Provenance: each value below was estimated by a machine-learned model emulating the named method, and none was calculated or measured. Some random noise has been added.

Method: ML-HSE06; property: neutral binding energy (referenced to the two isolated neutral defects, positive if pairing is favoured); structure: the nearest-neighbour configuration of one Pt atom in place of a host Si atom and one Li atom in an interstitial position in Si; value: 1.8 eV.
Evaluating the total neutral-cluster binding energy for the dopant-decorated vacancy BeSn2V in Si (Fd-3m) with ML-HSE06 gives 3.6 eV.
With exchange and correlation described by ML-HSE06, the full dissociation energy (cost of separating the cluster into a vacancy and individual dopants, all neutral) for the P4V complex in silicon is 6.5 eV.
[ML-HSE06] The binding energy for one Cd atom in place of a host Si atom as a nearest neighbour of the Au_i defect in SiGe (F-43m) (remark: all defects neutral) is 1.57 eV.
Going by ML-HSE06, the neutral-state binding energy for P on the Si sublattice and the Nb interstitial in adjacent positions in the Si (Fd-3m) lattice should be 0.6 eV.
If you need the neutral-pair binding energy for the Ba_Si substitutional defect and the Br-on-Ge substitution in adjacent positions in the SiGe (F-43m) lattice, ML-HSE06 gives 4.0 eV.
With ML-HSE06, the trapping energy (energy released when the neutral cluster binds one more neutral interstitial) for an extra Al atom between lattice sites held at a complex of one vacancy and four S on adjoining lattice sites in silicon is 1.2 eV.
For an extra Cr atom between lattice sites immediately neighbouring the Au interstitial in SiGe (F-43m), the neutral binding energy (referenced to the two isolated neutral defects, positive if pairing is favoured) at the ML-HSE06 level of theory is 0.82 eV.
For the complex binding energy (sum of the two neutral formation energies minus that of the neutral pair) for substitutional Pd on the Si site with a single Al interstitial as its nearest neighbour in SiGe (F-43m), the ML-HSE06 value is about 2.6 eV.
Here the binding energy (separated minus paired, all defects neutral) for the first-neighbour pair formed by Sc occupying one Ge site and Cr occupying one Ge site in SiGe, ordered as zinc blende (the real alloy is random) is given by ML-HSE06 as 1.1 eV.
At the ML-HSE06 level, the overall cluster binding energy (all species neutral, positive when more stable than the fully separated parts) for a monovacancy with two Zn and one P substituted in its first shell in Ge is 3.37 eV.
Within ML-HSE06, the binding energy (energy released when two neutral defects form a neutral pair) for a defect pair in Ge (Fd-3m) with Sr at a site normally held by Ge next to the Zn interstitial comes to about 2.7 eV.
What does ML-HSE06 give for the binding energy of the added interstitial of a vacancy whose nearest neighbours include three As in Ge (Fd-3m) after capturing one N atom in an interstitial position (remark: all defects neutral)? about 1.31 eV.
ML-HSE06 | germanium containing the Pd interstitial attached to a vacancy decorated with four Bi on adjacent substitutional sites (remark: all defects neutral) | interstitial-to-cluster binding energy | about 0.68 eV
The ML-HSE06 data give the defect-defect binding energy for the nearest-neighbour pair of Br on the Ge sublattice and a substitutional Si atom in germanium (remark: all defects neutral) as 0.3 eV.
